Surrogate-model predictions

crystal	system	method	neutral binding energy [eV]
monoclinic HfO2	Nb-on-Hf substitution and the Si-on-O substitution side by side	ML-HSE06	1.74